# Surrogate-model predictions (not first-principles results)

Task: estimate the ML-r2SCAN shifted to the HSE06 gap result for Cs2TeOF4 (Cmcm).
Answer: long-wavelength refractive index 1.60

Task: estimate the ML-r2SCAN shifted to the HSE06 gap result for monoclinic Ra2SrGe3Sb3As3 (Cc).
Answer: E_onset (direct absorption, α = 10/μm) 1.6 eV